Estimated by a model fitted to DFT

formula & method & remark & work of separation [J/m²] \\
\hline
tetragonal Mo₅Si₃ (100)/tetragonal Fe₂B (101) stack & surrogate r²SCAN+rVV10 & - & 4.41 \\
hexagonal NiSb (101̄1)/hexagonal LaGa₂ (0001) stack & surrogate r²SCAN+rVV10 & - & 2.68 \\
monoclinic Nb₂Se₃ (101̄)/cubic RbBr (100) stack & surrogate r²SCAN+rVV10 & this method failed a lab check: work of separation & 0.29 \\
TaN (101̄0) (P6̄2m)/rhombohedral AlF₃ (011̄2) stack & surrogate r²SCAN+rVV10 & this method failed a lab check: work of separation & 1.43 \\
I-42m Cu2HgGeS4(001) on Fm-3m CaO(100) & surrogate r²SCAN+rVV10 & - & 0.74 \\
rhombohedral As (0001)/rhombohedral SnSb₂Te₄ (0001) stack & surrogate r²SCAN+rVV10 & this method failed a lab check: work of separation & 0.26 \\
hexagonal NbN (101̄0)/rhombohedral CuAlO₂ (112̄0) stack & surrogate r²SCAN+rVV10 & this method failed a lab check: work of separation & 1.11 \\
rock-salt HoAs (100)/cubic ScAs (100) stack & surrogate r²SCAN+rVV10 & - & 0.8 \\
cubic ScAl₃ (110)/hcp Os (0001) stack & surrogate r²SCAN+rVV10 & - & 3.89 \\
tetragonal NbAs (103)/orthorhombic RbO (011) stack & surrogate r²SCAN+rVV10 & this method failed a lab check: work of separation & 0.53 \\
Au (111) on a KBr (110) substrate & surrogate r²SCAN+rVV10 & this method failed a lab check: a work of adhesion's change between two substrates & 0.48 \\
cubic HoTl (110)/rhombohedral Ga₂O₃ (011̄2) stack & surrogate r²SCAN+rVV10 & this method failed a lab check: work of separation & 2.17 \\